Surrogate-model predictions

{"compound": "HfO2", "space_group": "Pca21", "system": "In occupying one Hf site paired with Al at a site normally held by Hf at nearest-neighbour distance", "method": "ML-estimated HSE06", "remark": "shallow levels aren't counted", "energy of the 0/-2 transition above the valence band top [eV]": 1.44}
{"compound": "4H-SiC", "system": "1NN complex of Co occupying one C site with a single Mg atom replacing Si", "method": "ML-HSE06", "remark": "shallow levels aren't counted", "CBM-referenced depth of ε(+1/0) [eV]": 1.78}
{"compound": "α-Al2O3", "space_group": "R-3c", "system": "C on Al's site next to interstitial vanadium (V, which isn't a vacancy)", "method": "ML-estimated HSE", "binding energy of the complex for C(Al)[0] + vanadium(i)[+1] ⇌ (C(Al)-vanadium(i))[+1] (positive = bound) [eV]": 3.25}
{"compound": "wurtzite GaN", "system": "missing Ga atom next to a Li interstitial", "method": "estimated HSE06", "binding energy (positive if they attract) (v_Ga(-3) + Li_i(+1) → v_Ga–Li_i(-2)) [eV]": 3.37}
{"compound": "HfSiO4", "space_group": "I41/amd", "system": "first-neighbour pair formed by Mg substituting for Si and the Hf vacancy", "method": "ML-predicted HSE06", "remark": "shallow levels aren't counted", "E_C − ε(+2/+1) [eV]": 6.66}
{"compound": "wurtzite AlN", "system": "molybdenum in place of one aluminum atom paired with substitutional silicon on the aluminum sublattice", "method": "estimated HSE06", "remark": "shallow levels aren't counted", "+3/+2 transition level relative to the CBM (downward) [eV]": 4.22}
{"compound": "β-Ga2O3", "system": "one Zn atom in place of a host Ga atom adjacent to Sr on the Ga sublattice", "method": "estimated HSE06", "equilibrium binding energy at mid-gap [eV]": -0.36}
{"compound": "monoclinic ZrO2", "system": "nearest-neighbour configuration of one O atom in an interstitial position and one Ga atom in place of a host Zr atom", "method": "ML-HSE06", "charge-conserving binding energy for Ga_Zr(-1) + O_i(-2) → Ga_Zr–O_i(-3) [eV]": 0.01}